Learned estimates of DFT results for known or invented materials (not first-principles results):

When Cd2Ti4O9F2 (C2/m, no. 12) is calculated with ML-r²SCAN, the hole mass is 4 m_e.